Neither calculated nor measured, every value below is a machine-learned model's estimate of what the named method would find. Some random noise has been added.

The predicted relaxed work of separation (cost per unit area of detaching the film, with the impurity on the more favourable face) for an interface holding an amount of nitrogen equivalent to 1.14 ML between Bi(0001) and Mo<sub>2</sub>N(100) (remark: this method has passed no lab check, and failed one on pairs that react), using surrogate r²SCAN+rVV10, is 0.48 J/m2.
Surrogate HSE06 hybrid DFT predicts the interstitial detachment energy (cost of moving the added interstitial far from the cluster, all species neutral) for a complex of one vacancy and one Se on adjoining lattice sites in diamond-cubic Ge (Fd-3m) after capturing copper at an interstitial site to be 3.4 eV.
Going by surrogate r2SCAN meta-GGA, the relaxed separation energy per unit area for the Cu(001)-on-RuB<sub>2</sub>(110) interface carrying a sheet density of 6.8e14 fluorine atoms per cm² (remark: not checked against measurements) should be 0.2 J/m2.
Property: relaxed separation work; system: the Rh(111)/KTaO<sub>3</sub>(110) interface with 8.9 titanium atoms per square nanometre (remark: not checked against measurements); surrogate r2SCAN meta-GGA value: about 2.0 J/m2.
Turning to an interface holding an amount of fluorine equivalent to 1.08 ML between Nb(110) and BaO-terminated BaTiO<sub>3</sub>(001) (remark: not checked against measurements), the surrogate r2SCAN meta-GGA work of adhesion (energy per area to part the interface into relaxed surfaces, leaving the impurity where the energy is lower) amounts to 1.03 J/m2.
For reference, the surrogate r2SCAN meta-GGA interfacial segregation energy (energy at the preferred interface site, taking the semiconductor interior as zero) for substitutional arsenic at the Si(111) face beneath a layer of Cr<sub>3</sub>Ga (remark: an idealized interface) is -0.3 eV.
Next is NaCl(110) covered first with an amount of boron equivalent to 1 ML and then with Pb(111) (remark: this method failed a lab check: a work of adhesion's change between two substrates), where surrogate r²SCAN+rVV10 puts the interfacial work of separation at 0.4 J/m2.
At the surrogate r2SCAN meta-GGA level, the segregation energy (dopant energy at the best interface site minus that inside the semiconductor) for an extra platinum atom between lattice sites in the interfacial region of Cd/Si(100) (remark: an idealized interface) is -2.4 eV.
The value we adopt for the surrogate HSE06 hybrid DFT E_b (energy released on pairing) for neutral pair from neutral constituents of a substitutional Y impurity at the Si site next to interstitial Co in zincblende Si₀.₅Ge₀.₅ (F4̄3m, compositionally ordered alloy) is about 2.21 eV.
Going by surrogate HSE06 hybrid DFT, the E_b (energy cost of separating the pair) for neutral defects for the complex formed by a Zn-on-Ge substitution and interstitial Pt (Zn_Ge–Pt_i) in zincblende SiGe (compositionally ordered alloy) should be about 1.9 eV.
Note that the surrogate r2SCAN meta-GGA relaxed work of separation (cost per unit area of detaching the film, with the impurity on the more favourable face) for the Ru(0001)/La<sub>2</sub>SiO<sub>5</sub>(-101) junction incorporating oxygen at 1/4 monolayer coverage (remark: not checked against measurements) is 0.76 J/m2.
Property: impurity-modified work of separation; system: the Ag(001)/Al-terminated Ti<sub>2</sub>AlC(0001) junction incorporating fluorine at a coverage of 0.18 ML (remark: this method has passed no lab check, and failed one on pairs that react); surrogate r²SCAN+rVV10 value: 1.8 J/m2.
